A fitted model's guesses for known or invented materials (not first-principles results).

[ML-r²SCAN+rVV10] non-crystalline BCNH (atomic ratio B:C:N:H = 47:9:35:9, density 2.497 g/cm³) (remark: a learned potential made the glass): average bond length = 1.523 Å
[ML-r²SCAN+rVV10] amorphous As38Sn25Se37 (remark: a learned potential made the glass): average bond length = 2.612 Å
[ML-DFT (r2SCAN)] a-Ni0.44W0.32P0.24 (remark: a learned potential made the glass): average bond length = 2.589 Å
[ML-r²SCAN+rVV10] non-crystalline Si0.54B0.29P0.13Ge0.04O1.92 (remark: a learned potential made the glass): average bond length = 1.550 Å